Surrogate-model predictions for possibly hypothetical materials (not calculations)

Calculations on Sm2Th2O7 in Fd-3m with an ML model of an optimally tuned hybrid (remark: 4f levels left out) yield an estimated energy band gap of 5.53 eV. With ML-HSE06, we obtain for ZnSi2Sn6Ge10B12 in Pm an estimated energy band gap of 0.25 eV. Calculations on NaMg3GaS5 in P212121 with ML-HSE06 yield an estimated energy band gap of 4.02 eV. Calculations on TlInO3 in R3m with ML-HSE06 yield an estimated energy band gap of 1.24 eV. Calculations on BaAg6Zn2 in P4/mmm with ML-HSE06 yield an estimated energy band gap of 0.00 eV. Calculations on Mg2(AsO4)(OH) in P-1 with ML-GW (G0W0 from r²SCAN) yield an estimated energy band gap of 7.42 eV. With ML-HSE06, we obtain for CaNi2Sb2 in P4/nmm an estimated energy band gap of 0.00 eV. Calculations on ZrTe3O4F8 in P-6 with ML-HSE06 yield an estimated energy band gap of 5.70 eV. With an ML model of an optimally tuned hybrid with spin-orbit coupling, we obtain for Zr3TiGe4O12 in Pm an estimated energy band gap of 4.23 eV. With ML-QSGW, we obtain for SbF5 in P63/mmc an estimated energy band gap of 10.65 eV. With ML-HSE06, we obtain for C26H32F2S2 in P-1 an estimated energy band gap of 3.41 eV. Calculations on Ba2Ag2TeOF2 in P4mm with ML-HSE06 yield an estimated energy band gap of 2.12 eV. With ML-HSE06, we obtain for La(AsO3)3 in R-3c an estimated energy band gap of 5.25 eV. Calculations on Np3O8 in Cmmm with ML-HSE06 yield an estimated energy band gap of 2.26 eV. With ML-HSE06, we obtain for Ga2SiO5 in C2/c an estimated energy band gap of 5.42 eV. Calculations on Sm2S3O12 in P4/mmm with ML-HSE06 (remark: 4f levels left out) yield an estimated energy band gap of 7.41 eV. With ML-HSE06, we obtain for Ca2Th2Ni3GeO8 in P21/c an estimated energy band gap of 0.45 eV. Calculations on Cs2In10As3S10 in C2/m with ML-HSE06 with spin-orbit coupling yield an estimated energy band gap of 0.11 eV. With ML-HSE06, we obtain for Gd5BiTe5 in C2/m an estimated energy band gap of 0.00 eV. With ML-HSE06, we obtain for Cs2ReBrCl5 in I4mm an estimated energy band gap of 3.04 eV. With ML-HSE06, we obtain for GdNb2SBr6Cl in P-1 an estimated energy band gap of 1.49 eV. With ML-HSE06, we obtain for HfTaN3 in C2/m an estimated energy band gap of 1.96 eV. With ML-HSE06, we obtain for NbRuAu in Pmma an estimated energy band gap of 0.00 eV. With ML-HSE06, we obtain for RbPtAtO6 in P312 an estimated energy band gap of 2.13 eV. With ML-HSE06, we obtain for Sr4Lu5PO14 in P21 an estimated energy band gap of 5.27 eV. With ML-GW (G0W0 from r²SCAN), we obtain for Na4Al2B2MoO11 in P-1 an estimated energy band gap of 6.17 eV. Calculations on TeF4 in P212121 with ML-HSE06+D3 yield an estimated energy band gap of 5.94 eV. Calculations on YInS3 in P21/m with an ML model of an optimally tuned hybrid with spin-orbit coupling yield an estimated energy band gap of 3.57 eV. With ML-HSE06, we obtain for Rb2Ce2CdSe6 in C2/m an estimated energy band gap of 1.92 eV. Calculations on ZnV5O12 in P21/c with ML-HSE06 yield an estimated energy band gap of 2.25 eV. With ML-HSE06, we obtain for Ba4Ge3O10 in P2/c an estimated energy band gap of 5.36 eV. Calculations on C6H14Bi2Br8N2O4S2 in P21 with ML-HSE06 yield an estimated energy band gap of 3.70 eV.